# Machine-learning estimates for real and hypothetical materials

- Hg0.125Zn0.8125Mg0.0625Se/Al0.375Ga0.625As0.9375Sb0.0625 heterojunction, strained to GaAs (001): ML-HSE06 with spin–orbit coupling (remark: this method failed a lab check) barrier height for electrons going from Hg0.125Zn0.8125Mg0.0625Se to Al0.375Ga0.625As0.9375Sb0.0625 0.49 eV
- AlAs/Si0.90625Sn0.09375 heterojunction, strained to Ge (110): ML-HSE06 with spin–orbit coupling (remark: this method failed a lab check) barrier height for electrons going from AlAs to Si0.90625Sn0.09375 -0.32 eV
- Hg0.3125Mg0.6875Se0.1875Te0.8125/Cd0.875Mg0.125Te heterojunction, strained to CdTe (001): ML-HSE06 with spin–orbit coupling (remark: this method failed a lab check) barrier height for electrons going from Hg0.3125Mg0.6875Se0.1875Te0.8125 to Cd0.875Mg0.125Te 0.14 eV
- In0.1875Al0.6875Ga0.125As0.375P0.625/AlAs0.3125P0.625Sb0.0625 heterojunction, strained to Ge (001): ML-HSE06 with spin–orbit coupling (remark: this method failed a lab check) barrier height for electrons going from In0.1875Al0.6875Ga0.125As0.375P0.625 to AlAs0.3125P0.625Sb0.0625 -0.21 eV
- In0.125Al0.875N/Al0.75Ga0.25N on GaN(0001): ML-HSE06 with spin–orbit coupling (remark: this method failed a lab check) barrier height for electrons going from In0.125Al0.875N to Al0.75Ga0.25N 0.29 eV
- Si0.40625Ge0.59375/Ge heterojunction, strained to Si0.75Ge0.25 (110): ML-HSE06 with spin–orbit coupling (remark: this method failed a lab check) barrier height for electrons going from Si0.40625Ge0.59375 to Ge 0.05 eV
- GaAs0.625P0.375/In0.125Ga0.875As0.75P0.25 heterojunction, strained to GaAs (001): ML-HSE06 with spin–orbit coupling (remark: this method failed a lab check) barrier height for electrons going from GaAs0.625P0.375 to In0.125Ga0.875As0.75P0.25 -0.22 eV
- Si0.125Ge0.875/Ge on Si0.75Ge0.25(001): ML-HSE06 with spin–orbit coupling (remark: this method failed a lab check) barrier height for electrons going from Si0.125Ge0.875 to Ge 0.05 eV